Surrogate-model predictions

| formula | method | remark | work of separation [J/m²] |
|---|---|---|---|
| cubic ScF$_3$ (100) covered by tetragonal TiAl$_3$ (001) | ML-estimated r²SCAN+rVV10 | this method failed a lab check: work of separation | 0.71 |
| CsCl-type NdZn (100) covered by orthorhombic Ni$_2$Ge (100) | ML-estimated r²SCAN+rVV10 | - | 3.33 |
| Fm-3m Cu(111) on R-3m NaInS2(10-11) | ML-estimated r²SCAN+rVV10 | this method failed a lab check: work of separation | 0.97 |
| monoclinic CuAl (10-1) covered by cubic SrHg (100) | ML-estimated r²SCAN+rVV10 | - | 2.06 |
| orthorhombic Ag$_3$Sn (001) covered by CsCl-type TbZn (100) | ML-estimated r²SCAN+rVV10 | - | 2.39 |
| cubic TaN (100) covered by CsCl-type HoHg (110) | ML-estimated r²SCAN+rVV10 | - | 2.25 |
| β-PbF$_2$ (111) covered by L12 ScRh$_3$ (111) | ML-estimated r²SCAN+rVV10 | this method failed a lab check: work of separation | 1.29 |
| tetragonal Si$_3$Ge (112) [diamond structure (110)] covered by cubic CuBr (110) | ML-estimated r²SCAN+rVV10 | - | 1.21 |
| hexagonal NdGa$_2$ (0001) covered by NaCl-type TbTe (100) | ML-estimated r²SCAN+rVV10 | - | 1.63 |
| NiAl (110)/Sr-terminated SrMoO$_3$ (001) (cubic perovskite structure) interface | ML-estimated r²SCAN+rVV10 | this method has passed no lab check, and failed one on pairs that react | 1.21 |
| rhombohedral MgPSe$_3$ (0001) covered by monoclinic Pt$_3$Si (110) | ML-estimated r²SCAN+rVV10 | this method failed a lab check: work of separation | 0.72 |
| trigonal MgO$_2$H$_2$ (0001) covered by orthorhombic Ag$_2$SO$_4$ (011) | ML-estimated r²SCAN+rVV10 | - | 0.57 |
| SiC (111)B (F-43m) covered by trigonal TiSe$_2$ (0001) | ML-estimated r²SCAN+rVV10 | this method failed a lab check: work of separation | 0.86 |
| I4/mmm ZrH2(101) on P-62m TaN(10-10) | ML-estimated r²SCAN+rVV10 | - | 3.38 |
| Fm-3m Au(110) on Fm-3m Co2MnSn(111) | ML-estimated r²SCAN+rVV10 | - | 3.16 |
| trigonal MgAl$_2$C$_2$ (0001) covered by tetragonal ThOTe (001) | ML-estimated r²SCAN+rVV10 | - | 0.54 |
| perovskite KMgH$_3$ (100) covered by body-centered tetragonal In (101) | ML-estimated r²SCAN+rVV10 | this method failed a lab check: work of separation | 0.39 |
| P-3m1 Co2AlSi2(01-11) on C2/c Bi2Ti4O11(201) | ML-estimated r²SCAN+rVV10 | this method failed a lab check: work of separation | 1.36 |
| tetragonal Y$_2$BiO$_2$ (101) covered by face-centered cubic Ag (111) | ML-estimated r²SCAN+rVV10 | - | 1.01 |
| cubic LaB$_6$ (111) covered by hcp Os (0001) | ML-estimated r²SCAN+rVV10 | - | 3.42 |
| Nb (110)/YB$_2$ (10−11) (aluminium diboride structure) interface | ML-estimated r²SCAN+rVV10 | this method has passed no lab check, and failed one on pairs that react | 3.16 |
| trigonal Tm$_2$O$_2$S (0001) covered by cubic GaN (111)A | ML-estimated r²SCAN+rVV10 | - | 2.39 |
| cubic CuBr (111)A covered by rhombohedral PtTe (0001) | ML-estimated r²SCAN+rVV10 | this method failed a lab check: work of separation | 0.64 |
| face-centered cubic Ag (111) covered by rhombohedral Ti$_2$O$_3$ (0001) | ML-estimated r²SCAN+rVV10 | - | 1.83 |